## Sc2ZnSi2 (131) surface (space group No. 12)
ML-r2SCAN results
surface energy: 1.30 J/m2

## cubic SrF2 (110) with a cubic Rb2PtCl6 (110) overlayer, fit 2
ML-r2SCAN+rVV10 with HSE06 band edges results
valence offset (film less substrate): 1.31 eV

## SeAl (space group No. 12), Se vacancy migration, path: the easiest
ML-r2SCAN on a learned potential's paths results
migration barrier: 1.16 eV

## GaSb0.5As0.5/Cd0.0625Mg0.9375S0.5Te0.5 heterojunction (substrate: GaP(110))
ML-HSE06 with spin–orbit coupling results
remark: this method failed a lab check
hole barrier from the first layer into the second: 1.35 eV

## Pt2P2O7 (001) surface (space group No. 15), from the bulk band edges
ML-HSE06 results
ionization energy: 7.75 eV

## Rb2UBr2Cl4 (space group No. 186)
ML-r2SCAN+U+rVV10 results
hole mass: 13.0 m_e

## non-crystalline lanthanum silicon aluminum oxide (Si/(La+Si+Al) = 0.47, Al/(La+Si+Al) = 0.05)
ML-r2SCAN results
remark: a learned potential made the glass
predicted gap with tail states: 4.53 eV

## MnAl2P2 (space group P3221), (10-13) surface
ML-r2SCAN results
work function: 4.55 eV

## non-crystalline W-Ag-S-Se (26 at.% Ag, 22 at.% S and 13 at.% Se, balance W)
ML-r2SCAN+rVV10 results
remark: a learned potential made the glass
formation energy: 0.00 eV/atom

## AsTeO4Br (100) surface (space group No. 62)
ML-r2SCAN results
surface energy: 0.17 J/m2

## non-crystalline SiAlON (23.8 at.% Si, 12.8 at.% Al, 56.4 at.% O and 7 at.% N)
ML-r2SCAN+rVV10 results
remark: a learned potential made the glass
formation energy: -2.77 eV/atom

## I4/mmm Bi2O2Se(112) on I-42d CuGaS2(110)
ML-r2SCAN+rVV10 results
remark: this method failed a lab check
work of separation: 0.66 J/m²

## YSc4N5 (space group No. 194)
ML-r2SCAN results
energy of formation: -2.08 eV/atom

## Mg4AgIn5 (space group P4/mmm), (100) surface
ML-r2SCAN results
work function: 3.93 eV

## Cu3WO5 (001) surface (space group No. 28)
ML-r2SCAN results
work function: 5.39 eV

## Y2Ag5 (space group Ibam), (100) surface
ML-r2SCAN results
work function: 3.75 eV

## NaIn2B5 (space group No. 10)
ML-r2SCAN+rVV10, quasi-harmonic to first order results
mean linear thermal expansion at 300 K by r2SCAN: 13.6 10⁻⁶/K

## non-crystalline Lu-In-Ga-O (cation ratio Lu:In:Ga = 51:33:16)
ML-r2SCAN results
remark: a learned potential made the glass
static dielectric constant: 15.4

## bilayer PdI2O6
ML-r2SCAN+rVV10 results
remark: this method failed a lab check
work of separation: 0.803 J/m²

## 1L-WSe2 channel with an a-Ta0.5Tb0.5O1.71N0.19 dielectric
ML-r2SCAN with hybrid band edges results
remark: a learned potential made the glass; this method failed a lab check; 4f levels left out
electron barrier: 1.49 eV

## ScIn5S4 (110) surface (space group No. 6)
an ML model of the study of adsorption in HSE06 (starting from r2SCAN's structures) results
adsorption energy of S by HSE06: -0.34 eV

## K6Hf2MgO8 (space group No. 8)
ML-BEEF-vdW results
predicted band gap: 3.04 eV

## ZnBeS2 (space group No. 173), S on the Zn site
ML-HSE06 results
remark: further charges may be stable
transition level above valence band (+1/0): 0.91 eV

## BaMg2N2 (001) surface (space group No. 141)
ML-r2SCAN results
ionization energy: 2.23 eV